Neural-network predictions for real and hypothetical materials (not simulated directly).

Calculations on CuZnAl2 (R-3m) with ML-r2SCAN meta-GGA yield a resistivity times mean free path of 9.8 ×10⁻¹⁶ Ω m².
Calculations on Cr2Ba3Au4 (P6/mmm) with ML-r2SCAN meta-GGA yield a resistivity times mean free path of 32.6 ×10⁻¹⁶ Ω m².